Values estimated by a neural network for possibly hypothetical materials (not first-principles results).

Calculations on melt-quenched amorphous Se-Sb-K (26 at.% Sb and 25 at.% K, balance Se) with ML-r2SCAN+rVV10 (remark: a learned potential made the glass) yield a ρ of 4.7 g/cm³.

Calculations on tetragonal Ta6ORu (space group I4/mmm) with ML-r2SCAN meta-GGA yield an estimated band gap of 0.0 eV.